Estimated by a model fitted to DFT

Formula	Space group	System	Theory	Result
α-quartz GeO2	P3121	nearest-neighbour configuration of substitutional As on the Ge site and one Nb atom in place of a host Ge atom	surrogate HSE06	binding energy associated with As_Ge(-1) + Nb_Ge(+1) → As_Ge–Nb_Ge(0) 1.61 eV
diamond	-	extra Ni atom between lattice sites as a nearest neighbour of the As_C substitutional defect	ML-HSE06	binding energy (positive if they attract) (between neutral defects) 2.64 eV
zinc-blende GaAs	-	first-neighbour pair formed by a single La atom replacing Ga and the Cu_Ga substitutional defect	ML-HSE06	binding energy, neutral complex from neutral partners 0.25 eV
m-HfO2	-	Se_O-Fe_i complex	ML-predicted HSE06	neutral complex dissociation energy 0.45 eV
wurtzite ZnO	P63mc	F_O substitutional defect in the first coordination shell of Si at a site normally held by Zn	estimated HSE06	fixed-charge binding energy (q = +3) -1.35 eV
4H-SiC	-	Zr on Si's site next to interstitial Co	surrogate HSE06	pair binding energy (Zr_Si(0) + Co_i(+2) → Zr_Si–Co_i(+2)) 0.55 eV
cubic BAs	-	Na in place of one B atom beside a Ga_B substitution	ML-HSE06	pair binding energy at total charge -1 0.14 eV
m-ZrO2	-	vacancy of Zr next to interstitial Be	ML-HSE06	binding energy evaluated at mid-gap 4.09 eV
HfZrO4	Pc	single S atom replacing O next to one Na atom in place of a host Zr atom, an ordered alloy	ML-HSE06	binding energy of the complex formed via Na_Zr(-3) + S_O(0) → Na_Zr–S_O(-3) 0.53 eV
cubic BN	-	first-neighbour pair formed by an extra H atom between lattice sites and Cl at a site normally held by N	ML-estimated HSE06	binding energy (positive if they attract) (between neutral defects) 3.2 eV
2H-MoS2	-	O at a S site next to substitutional Sn on the Mo sublattice	surrogate HSE06	binding energy (positive if they attract) (O_S(0) + Sn_Mo(-1) → O_S–Sn_Mo(-1)) 0.29 eV
InGaZnO4	P2/m	one As atom in place of a host O atom in the first coordination shell of substitutional Mg on the Ga site, an ordered alloy	surrogate HSE06	binding energy of the complex formed via As_O(0) + Mg_Ga(-1) → As_O–Mg_Ga(-1) -0.06 eV
silicon	-	interstitial Na atom as a nearest neighbour of S occupying one Si site	ML-HSE06	binding energy (positive if they attract) (between neutral defects) 0.78 eV
cubic GaSb	-	nearest-neighbor pair of interstitial sodium and molybdenum at a gallium site	ML-predicted HSE06	reaction energy gain for Mo_Ga(-1) + Na_i(+1) → Mo_Ga–Na_i(0) 0.45 eV
β-Ga2O3	-	C_Ga-Mg_Ga pair	surrogate HSE06	binding energy, neutral complex from neutral partners 4.1 eV
litharge-type SnO	-	V_Sn vacancy beside Li replacing a Sn atom	ML-HSE06	binding energy for Li_Sn(-1) + v_Sn(-2) + 2 h⁺ → Li_Sn–v_Sn(-1) 0.29 eV